Surrogate-model predictions

ML-estimated r2SCAN+rVV10 gives palladium (110) [Fm-3m] on La2TiO5 (001) [Pnma] (remark: this method failed a lab check: work of separation) an ideal work of separation of 1.8 J/m2. ML-estimated r2SCAN+rVV10 gives Pm-3n Nb3Sn(111) on Fd-3m PrPt2(100) an ideal work of separation of 3.6 J/m2. ML-estimated r2SCAN+rVV10 gives Zr5Al3C (0001) [P63/mcm] on Zr5Si3 (0001) [P63/mcm] an ideal work of separation of 4.1 J/m2. ML-estimated r2SCAN+rVV10 gives F-43m GaAs(111)B on Fm-3m CdF2(110) an ideal work of separation of 0.9 J/m2. ML-estimated r2SCAN+rVV10 predicts that yttrium monosilicide (010) [Cmcm] on calcium (110) [Fm-3m] has an ideal work of separation of 1.3 J/m2. ML-estimated r2SCAN+rVV10 gives molybdenum monocarbide (10-10) [P-6m2] on LaRu2 (110) [Fd-3m] an ideal work of separation of 4.6 J/m2. ML-estimated r2SCAN+rVV10 gives silicon ditelluride (0001) [P-3m1] on Nb3S4 (10-10) [P63/m] an ideal work of separation of 1.5 J/m2. ML-estimated r2SCAN+rVV10 predicts that tungsten mononitride (0001) [P-6m2] on silica (01-11) [P3221] (remark: this method failed a lab check: work of separation) has an ideal work of separation of 2.5 J/m2. ML-estimated r2SCAN+rVV10 predicts that P63/mmc Ru(10-10) on P42/mnm IrO2(110) has an ideal work of separation of 3.2 J/m2. ML-estimated r2SCAN+rVV10 gives P-3m1 Sc2C(10-10) on Cmcm BaPdS2(110) (remark: this method failed a lab check: work of separation) an ideal work of separation of 2.4 J/m2. ML-estimated r2SCAN+rVV10 predicts that Pbcn W2C(101) on I-42d CuBSe2(101) (remark: this method failed a lab check: work of separation) has an ideal work of separation of 2.6 J/m2. ML-estimated r2SCAN+rVV10 predicts that gallium selenide (0001) [P63/mmc] on yttrium iodide (0001) [R-3] has an ideal work of separation of 0.2 J/m2. ML-estimated r2SCAN+rVV10 predicts that Re(0001) on NiSi(011) (MnP structure) (remark: this method has passed no lab check, and failed one on pairs that react) has an ideal work of separation of 4.1 J/m2. ML-estimated r2SCAN+rVV10 gives boron nitride (110) [F-43m] on zinc diselenide (110) [Pa-3] an ideal work of separation of 0.5 J/m2. ML-estimated r2SCAN+rVV10 gives Be(0001) on B-ended VB2(0001) (aluminium diboride structure) (remark: this method has passed no lab check, and failed one on pairs that react) an ideal work of separation of 3.3 J/m2. ML-estimated r2SCAN+rVV10 gives antimony (0001) [R-3m] on bismuth iridate (111) [Fd-3m] an ideal work of separation of 0.9 J/m2.